Estimated by a model fitted to DFT

surrogate hybrid DFT (HSE06) run on monoclinic InGaZnO₄ (IGZO) (P2/m, #10), complex formed by scandium incorporated on the zinc sublattice and interstitial iron (Sc_Zn–Feᵢ), ordered alloy structure finished: binding energy (positive if they attract) (Sc_Zn(+1) + Fe_i(+1) → Sc_Zn–Fe_i(+2)) = -0.31 eV
ML-predicted hybrid DFT (HSE06) run on bixbyite In2O3 (Ia-3), Ga on In's site next to interstitial N finished: binding energy (positive if they attract) (Ga_In(0) + N_i(0) → Ga_In–N_i(0)) = 0.42 eV
ML-estimated hybrid DFT (HSE06) run on ZB indium(III) phosphide, complex formed by selenium incorporated on the phosphorus sublattice and tungsten incorporated on the indium sublattice (SeP–WIn) finished: binding energy (positive if they attract) (between neutral defects) = 0.43 eV
ML-hybrid DFT (HSE06) run on rutile stannic oxide (P4₂/mnm, #136), complex formed by calcium incorporated on the tin sublattice and yttrium incorporated on the tin sublattice (CaSn–YSn) finished: binding energy (positive if they attract) (Ca_Sn(0) + Y_Sn(0) → Ca_Sn–Y_Sn(0)) = 1.28 eV
surrogate hybrid DFT (HSE06) run on low quartz (silicon dioxide), complex formed by rhenium incorporated on the silicon sublattice and antimony incorporated on the silicon sublattice (ReSi–SbSi) finished: binding energy (positive if they attract) (Fermi level at the valence band's top) = -2.5 eV
ML-predicted hybrid DFT (HSE06) run on zinc-blende silicon carbide, complex formed by chlorine incorporated on the carbon sublattice and interstitial hydrogen (Cl_C–Hᵢ) finished: binding energy (positive if they attract) (Cl_C(+2) + H_i(-1) → Cl_C–H_i(+1)) = 1.91 eV
ML-estimated hybrid DFT (HSE06) run on anatase (titania), complex formed by hafnium incorporated on the titanium sublattice and magnesium incorporated on the titanium sublattice (HfTi–MgTi) finished: binding energy (positive if they attract) (between neutral defects) = 0.06 eV
estimated hybrid DFT (HSE06) run on beta-silicon nitride (P6₃/m, #176), complex formed by beryllium incorporated on the silicon sublattice and interstitial carbon (Be_Si–Cᵢ) finished: binding energy (positive if they attract) (Be_Si(-1) + C_i(+2) → Be_Si–C_i(+1)) = 3.82 eV